Predictions of a model fitted to DFT for known or invented materials:

When a-As0.42Se0.24Te0.19Ge0.15 is calculated with ML-r2SCAN with HSE06's shift (remark: a learned potential made the glass; this method failed a lab check), the estimated Tauc-plot optical bandgap is 0.95 eV.
We ran ML-r2SCAN+rVV10 on Mg3Se2Cl2 [P-3m1] and found that its estimated band gap is 3.42 eV.